Estimates, from a fitted model

# ML-estimated linear thermal expansion coefficient [10⁻⁶/K]; ML-estimated atomic volume [Å³]; ML-estimated coefficient of thermal conductivity [W/(cm K)]
Sn2NS | 12.9 19.82 0.042
In0.8Sc0.2N [P63mc] | 5.0 14.86 0.20
Y0.778Nd0.219Yb0.003V0.99P0.01O4 | 4.5 13.65 0.069
La2WCrC6 | 8.6 13.27 0.051
Cd0.95Mg0.05 | 29.5 21.7 0.61
BaIn6Se10 | 12.2 28.3 0.0062
Y2Mg4InCo | 16.3 22.7 0.19
LaCo3Sb | 13.2 16.79 0.070
Lu0.911Nb0.089 [Cmcm, #63] | 10.7 28.4 0.078
Rb3Zn7In3O13 | 10.3 14.06 0.042
Si0.94Sn0.06 | 3.0 20.9 0.31
TlH3 | 28.3 14.58 0.033
Ta1.7V0.3C0.92 | 6.4 13.40 0.34
GeRh5 | 9.4 13.92 0.17
FeSi2.3067Ge0.0233 | 9.1 12.53 0.11
GdHf3CuSn | 9.6 21.6 0.10
Hg4Sb2O [I4/mmm, #139] | 19.2 24.8 0.034
V4In4Pt3O22 | 6.9 11.61 0.052
BaAl2PbSe6 | 13.3 27.5 0.0049
GaGeTb | 14.4 20.4 0.15
Ir2N0.636B0.0204C0.1836 | 6.1 12.51 0.18
TbH3 | 13.2 9.78 0.062
Sr2PdO2Cl2 [I4/mmm, #139] | 17.8 18.39 0.027
Gd2Mg3N8C3 | 10.7 12.68 0.045